# Learned estimates of DFT results

crystal  symmetry  system  functional  remark  result
CrNi2Sc3Sn12  P-3m1  -  ML-DFT-r2SCAN  -  TD 254 K
Al2In2Ge4AsP  P-3m1  -  ML-r²SCAN+rVV10  -  atomisation energy per atom 3.75 eV per atom
Hf2In3Pd4Pt2Sb  I-4m2  -  ML-DFT-r2SCAN  -  Young's modulus of elasticity 126 GPa
AlNi2Re  Pmmn  -  ML-DFT-r2SCAN  -  largest atomic magnetic moment 0.49 μB
InxGa1−xAs (x = 0.125)/Si0.5Ge0.375Sn0.125 heterojunction, (110) orientation, at the in-plane lattice constant of Si0.5Ge0.5  -  -  ML-HSE06+SOC  -  estimated Eg(second layer) 0.546 eV
amorphous Al42La35Ti23 oxide  -  -  ML-r²SCAN with HSE06's shift  a learned potential made the glass; this method failed a lab check  refractive index at a wavelength of 633 nm 1.965
Sc3Ca4Ge2  P-62m  -  ML-DFT-r2SCAN  -  cohesion energy calculated with SO coupling 3.49 eV per atom
NdO4Ta  R-3m  -  ML-r²SCAN+U shifted to the HSE06 gap  -  n∞ 2.07
Ag2O (110) [Pn-3m] with a P (010) [Cmce] overlayer  -  -  ML-r²SCAN+rVV10  -  shortest nearest-neighbour distance across the interface 2.37 Å
BPt4S5  C2/m  -  ML-DFT-r2SCAN  -  largest principal plasma frequency 3.09 eV
FeTcN2  Cm  -  ML-DFT-PBEsol  -  net magnetic moment μ 0.000 μ_B/atom
Si2BH34AuC21  P-1  -  ML-r²SCAN+SOC  -  conduction-band spin-splitting coefficient α 0.0000 eV Å
Cu7Na3O5  P-62c  -  ML-DFT-r2SCAN  -  phonon free energy at 50 K 46.8 meV per atom
ZrNBr  Pmmn  -  ML-r²SCAN+rVV10 shifted to the HSE06 gap  -  n∞ 2.30
Sc3Zn5  I4/mmm  (101) surface  ML-DFT-r2SCAN  -  mean in-plane tensile surface stress 1.36 N/m
Co3Cr2Zr  P4/mmm  -  ML-DFT-r2SCAN  -  interband imaginary permittivity ε″ at 2 eV 25.5